Machine-learning estimates for materials that may not exist (not simulated directly)

Calculations on LaYB6O12 (P42/m) with ML-r2SCAN yield a hole mass of 5.2 m_e.
Calculations on Ti9Ni8Os3Pt6Rh4 (No. 225) with ML-r2SCAN yield a plasma frequency of 2.34 eV.
Calculations on the (10-11) surface of Sr16Mn6Nb3In4Pd5 (No. 166) with ML-r2SCAN yield a work function of 2.55 eV.
Calculations on TlIn2Ga2O6(AsO4) (No. 2) with ML-r2SCAN+rVV10 yield a shear modulus of 49.0 GPa.
With ML-r2SCAN+rVV10, we obtain for V_O^{0} in C18H32CuN2O16 (No. 2) (oxygen-rich environment) a defect formation energy of 2.76 eV.
With ML-HSE06, we obtain for Al on Sn's site in MgZnSn2As4 (I-4) (remark: further charges may be stable) a transition level above valence band (0/-1) of 0.02 eV.
With ML-r2SCAN+rVV10, we obtain for a-In13Mg15Se72 (remark: a learned potential made the glass) a formation energy of -0.48 eV/atom.
Calculations on Ba_Rb in RbHfF5 (No. 64) with ML-r2SCAN with HSE06 band edges (remark: further charges may be stable) yield a transition level above valence band (+1/0) of 7.83 eV.